{"compound": "cubic ScPd3(100) deposited on hexagonal SrTa4O11(11-20)", "method": "ML-r2SCAN+rVV10", "remark": "this method failed a lab check", "separation work [J m⁻²]": 1.80}
{"compound": "R-3m KLaO2(0001) on F-43m GaP(111)A, fit 2", "method": "ML-r2SCAN+rVV10", "remark": "this method failed a lab check", "separation work [J m⁻²]": 0.27}
{"compound": "orthorhombic PtSi(101) deposited on cubic TbAs(100)", "method": "ML-r2SCAN+rVV10", "remark": "this method failed a lab check", "separation work [J m⁻²]": 1.67}
{"compound": "tetragonal CuAu(001) deposited on tetragonal Ca2ZnN2(001), fit 2", "method": "ML-r2SCAN+rVV10", "remark": "this method failed a lab check", "separation work [J m⁻²]": 1.57}
{"compound": "cubic Ta(100) deposited on cubic La2Zr2O7(110)", "method": "ML-r2SCAN+rVV10", "remark": "this method failed a lab check", "separation work [J m⁻²]": 1.40}
{"compound": "hexagonal WN(10-10) deposited on hexagonal AgAlO2(10-10)", "method": "ML-r2SCAN+rVV10", "remark": "this method failed a lab check", "separation work [J m⁻²]": 1.08}
{"compound": "Cmcm FeAl6(100) on I4/mcm Nb5Ge3(110)", "method": "ML-r2SCAN+rVV10", "remark": "this method failed a lab check", "separation work [J m⁻²]": 3.62}
{"compound": "cubic Pt(100) deposited on cubic LiTl(110)", "method": "ML-r2SCAN+rVV10", "remark": "this method failed a lab check", "separation work [J m⁻²]": 3.33}
{"compound": "orthorhombic Rh2S3(001) deposited on cubic TaIr3(110)", "method": "ML-r2SCAN+rVV10", "remark": "this method failed a lab check", "separation work [J m⁻²]": 3.55}
{"compound": "hexagonal Pr(0001) deposited on trigonal SrMg2As2(0001)", "method": "ML-r2SCAN+rVV10", "remark": "this method failed a lab check", "separation work [J m⁻²]": 1.35}
{"compound": "cubic Pt(100) deposited on In4C(010) [Cm]", "method": "ML-r2SCAN+rVV10", "remark": "this method failed a lab check", "separation work [J m⁻²]": 3.42}
{"compound": "Ibam Ba2ZnSb2(010) on Fm-3m K2S(111)", "method": "ML-r2SCAN+rVV10", "remark": "this method failed a lab check", "separation work [J m⁻²]": 0.36}
{"compound": "cubic LaBi(100) deposited on rhombohedral B6O(10-11)", "method": "ML-r2SCAN+rVV10", "remark": "this method failed a lab check", "separation work [J m⁻²]": 2.03}
{"compound": "hexagonal LaGa2(10-11) deposited on SnSe(100) [Pnma]", "method": "ML-r2SCAN+rVV10", "remark": "this method failed a lab check", "separation work [J m⁻²]": 0.95}
{"compound": "P3121 Te(10-10) on Pm-3m YB6(111)", "method": "ML-r2SCAN+rVV10", "remark": "this method failed a lab check", "separation work [J m⁻²]": 0.62}
{"compound": "P4/nmm WO3(001) on Pnnm RuP2(010)", "method": "ML-r2SCAN+rVV10", "remark": "this method failed a lab check", "separation work [J m⁻²]": 0.84}
{"compound": "rhombohedral Ca2PI(10-11) deposited on cubic PbSe(100)", "method": "ML-r2SCAN+rVV10", "remark": "this method failed a lab check", "separation work [J m⁻²]": 0.51}
{"compound": "orthorhombic Ag2GeS3(100) deposited on rhombohedral TeO3(11-20)", "method": "ML-r2SCAN+rVV10", "remark": "this method failed a lab check", "separation work [J m⁻²]": 0.97}
{"compound": "cubic PbTe(100) deposited on tetragonal AgAlTe2(101)", "method": "ML-r2SCAN+rVV10", "remark": "this method failed a lab check", "separation work [J m⁻²]": 0.38}
{"compound": "hexagonal YSi2(10-10) deposited on orthorhombic CaSO4(100)", "method": "ML-r2SCAN+rVV10", "remark": "this method failed a lab check", "separation work [J m⁻²]": 0.33}
{"compound": "rhombohedral Bi2Se3(0001) deposited on cubic C(100)", "method": "ML-r2SCAN+rVV10", "remark": "this method failed a lab check", "separation work [J m⁻²]": 0.75}
{"compound": "P63/mmc Li3P(0001) on C2/c LuNbO4(110)", "method": "ML-r2SCAN+rVV10", "remark": "this method failed a lab check", "separation work [J m⁻²]": 1.40}
{"compound": "tetragonal NbAs(001) deposited on orthorhombic LaGaO3(001), fit 2", "method": "ML-r2SCAN+rVV10", "remark": "this method failed a lab check", "separation work [J m⁻²]": 2.71}
{"compound": "cubic NaCl(100) deposited on cubic Si(100), fit 3", "method": "ML-r2SCAN+rVV10", "remark": "this method failed a lab check", "separation work [J m⁻²]": 0.28}